- a-Zr0.54W0.23Bi0.23O2.12: ML-r²SCAN+rVV10 (remark: a learned potential made the glass) Young's modulus 79 GPa
- Si1 Tc3 (P42/n): ML-vdW-DF3-opt2 predicted electronic band gap 0.00 eV
- In(101) in contact with Ti-terminated tetragonal perovskite-type PbTiO3(100): ML-r²SCAN+rVV10 with HSE06 band edges Φ_Bn 0.61 eV
- amorphous SiO2/HfO2 interface with 10.9×10¹⁴ cations per cm² (50% Dy, 50% W) added as an oxide layer: ML-r2SCAN (remark: a learned potential made the glass; this method failed a lab check; the HfO2 is largely crystalline) ΔVt -0.214 V
- amorphous Si71N29 oxide: ML-r²SCAN+rVV10 (remark: a learned potential made the glass) formation energy -2.57 eV/atom
- LiAg2Cl6 (P21/c): ML-r²SCAN+rVV10 formation enthalpy -0.88 eV/atom
- CdS(0001)/Sr5Ge3 interface: ML-r2SCAN γ_int -1.93 J m⁻²
- a-Al0.63Zr0.27W0.1O1.78: ML-r²SCAN+rVV10 (remark: a learned potential made the glass) ρ 4.47 g cm⁻³
- Hg1 O32 Pb24 Zn7 (P-42m): ML-DD-r²SCANH with spin-orbit coupling predicted electronic band gap 2.37 eV
- Li1 Pa1 S4 Tl2 (P2/m): ML-r²SCAN+rVV10 predicted electronic band gap 1.07 eV
- amorphous silicon germanium aluminum oxynitride (Ge/(Si+Ge+Al) = 0.3, Al/(Si+Ge+Al) = 0.21, N/(N+O) = 0.43): ML-r²SCAN+rVV10 (remark: a learned potential made the glass) Young's modulus 135 GPa
- Ce4Y8PPt3Se24 (P3m1): ML-r2SCAN plasma frequency 0.61 eV
- Y3AlO6 (R-3), (11-20) surface: ML-r2SCAN surface energy per unit area 1.39 J m⁻²
- ZnO(0001)/MnAs interface: ML-r2SCAN γ_int 1.88 J m⁻²
- Mn1 S3 Tl1 U1(010) surface (Cmcm): ML-PBEsol E_vac − E_F 3.49 eV
- Ru1 V1 (Cmmm), Ru–V exchange defect, charge: 0: ML-r2SCAN energy cost of swapping two nearby atoms 0.92 eV
- largely disordered CaMo on amorphous HfSiO4: ML-r2SCAN (remark: a learned potential made the glass; this method failed a lab check) Φ_m,eff 3.64 eV
- Fe0.75Co0.13In0.12 metallic glass: ML-r2SCAN (remark: a learned potential made the glass; the modulus is about 15% above a fully relaxed glass's) Young's modulus 123 GPa
- Ag1 Ga1 Sc2(110) surface (Fm-3m): ML-r2SCAN E_vac − E_F 3.87 eV
- Cu1 Ga1 Ge1 Ni1 S3 Se1 (I41/a), Cu_Ga: ML-r²SCAN+rVV10 with HSE06 band edges (remark: further charges may be stable) (0/-) level relative to the valence band maximum 0.51 eV
- amorphous silicon magnesium yttrium oxynitride (Mg/(Si+Mg+Y) = 0.32, Y/(Si+Mg+Y) = 0.21, N/(N+O) = 0.3): ML-HSE06 (remark: a learned potential made the glass) predicted band gap including tail states 4.29 eV
- Sn1 Sr3 (P63/mmc): ML-r2SCAN formation enthalpy -0.50 eV/atom
- Y4MgTi6O17 (P-1): ML-r²SCAN+U CBM effective mass 5.0 m0
- K(110) in contact with Pd-terminated delafossite-type PdCoO2(0001): ML-r²SCAN+rVV10 (remark: this method failed a lab check) interface separation energy 2.12 J m⁻²